Machine-learning estimates, not calculations

- Cmcm CaPtO3(011) on F-43m ScPtSb(100): ML-r2SCAN+rVV10 ideal work of separation (W_sep) 2.33 J/m2
- R-3c LaCuO3(01-12) on Fm-3m Co2MnGe(100): ML-r2SCAN+rVV10 ideal work of separation (W_sep) 5.11 J/m2
- Fdd2 Y3Ge5(001) on Pm-3m Sr3BiN(110): ML-r2SCAN+rVV10 (remark: this method failed a lab check: work of separation) ideal work of separation (W_sep) 0.91 J/m2
- cubic ScSe(100) grown on cubic ZrIr3(110): ML-r2SCAN+rVV10 ideal work of separation (W_sep) 3.55 J/m2
- CsCl-type TiRe(110) grown on hexagonal YCu5(0001): ML-r2SCAN+rVV10 ideal work of separation (W_sep) 3.94 J/m2
- monoclinic MoTe2(001) grown on tetragonal GeO2(100): ML-r2SCAN+rVV10 (remark: this method failed a lab check: work of separation) ideal work of separation (W_sep) 0.25 J/m2
- P42/mnm TaO2(100) on Pm-3m LuPd(110): ML-r2SCAN+rVV10 ideal work of separation (W_sep) 1.75 J/m2
- Pmmn Cu3Sn(100) on Cmc21 Si2N2O(100): ML-r2SCAN+rVV10 (remark: this method failed a lab check: work of separation) ideal work of separation (W_sep) 2.26 J/m2
- CsCl-type TbMg(100) grown on monoclinic CuAl(001): ML-r2SCAN+rVV10 ideal work of separation (W_sep) 2.98 J/m2
- anticotunnite Cs2S(100) grown on kesterite-type Cu2ZnSnS4(100): ML-r2SCAN+rVV10 ideal work of separation (W_sep) 0.57 J/m2
- hexagonal TaS2(0001) grown on cubic PbS(100): ML-r2SCAN+rVV10 (remark: this method failed a lab check: work of separation) ideal work of separation (W_sep) 0.57 J/m2
- P63/mmc Ti2AlN(0001) on Pnma MgB4(100): ML-r2SCAN+rVV10 (remark: this method failed a lab check: work of separation) ideal work of separation (W_sep) 3.62 J/m2